Output of a DFT surrogate:

ZrSn/a-Al2O3 interface by ML-DFT-r2SCAN (remark: a learned potential made the glass; this method failed a lab check) => EWF 3.93 eV
tin gallium nitride Sn3GaN3 (R3m, #160) by ML-DFT-r2SCAN => elastic shear modulus 32.0 GPa
scandium indium aluminum oxide ScInAl2O6 (Pmc21, #26), (100) face by ML-DFT-r2SCAN => ionisation energy 6.14 eV
CdBaO3·H2O (C2/c) by ML-r2SCAN+rVV10 => ΔE_f -1.57 eV atom⁻¹